Rough figures, taken from calculations and perturbed at random.

The approximate r2SCAN number for the energy of segregation from the germanium interior to the interface of Mg_Ge at the GaAs/Ge(110) heterointerface (1.46×10¹⁴/cm²) is -0.38 eV.
We report the approximate HSE06 segregation energy from bulk In0.5Ga0.5P for carbon substituted for arsenic or phosphorus at the interface between In0.5Ga0.5P and the GaAs(001) substrate (1.56×10¹⁴/cm²) as about -0.22 eV.
Within the approximate r2SCAN approximation, the segregation energy from bulk In0.5Ga0.5As for Mn in place of Ga or In at the interface of In0.5Ga0.5As on InP(001) (1.43×10¹⁴ per cm²) takes the value about 0.02 eV.
The segregation energy from bulk GaAs for sulfur substituted for arsenic or phosphorus at the interface between In0.5Ga0.5P and the GaAs(001) substrate (0.78×10¹⁴/cm²), according to approximate r2SCAN, is -0.27 eV.
The approximate HSE06 prediction for the segregation energy from bulk In0.5Al0.5As of scandium substituted for aluminum or indium at the interface between In0.5Al0.5As and the InP(001) substrate (1.43×10¹⁴/cm²) is about -0.25 eV.
For the segregation energy from bulk Si0.25Ge0.75 of the Ge/Si0.25Ge0.75(001) heterojunction with an interfacial Ge or Si atom replaced by Sn (0.79×10¹⁴/cm²) (remark: the alloy is an ordered stand-in), approximate r2SCAN yields 0.0 eV.
Q: What is the approximate r2SCAN energy of segregation from the germanium interior to the interface for S in place of Ge or Si at the interface of Ge on Si0.25Ge0.75(001) (1.59×10¹⁴ per cm²) (remark: the alloy is an ordered stand-in)? A: -0.22 eV.
For a system consisting of Cd in place of Al or Ga at the interface of Al0.25Ga0.75As on GaAs(001) (1.56×10¹⁴ per cm²), the approximate r2SCAN segregation energy from bulk Al0.25Ga0.75As is 0.0 eV.
